orthorhombic Mg16Hf16PN31 in Fmm2, #42, (001) face by ML-DFT-r2SCAN → ionization energy 3.88 eV
Ru(0001)/K-terminated cubic perovskite-type KMgF3(001) by ML-r2SCAN+rVV10 (remark: this method failed a lab check) → work of separation (WoS) 0.33 J/m²
GaN–amorphous MgO0.86P0.1 interface by ML-r2SCAN with hybrid band edges (remark: a learned potential made the glass; this method failed a lab check) → conduction band offset (CBO, the insulator minus the semiconductor) 0.71 eV
Al(111)/rock salt-type VC(110) by ML-r2SCAN+rVV10 (remark: this method failed a lab check) → work of separation (WoS) 3.78 J/m²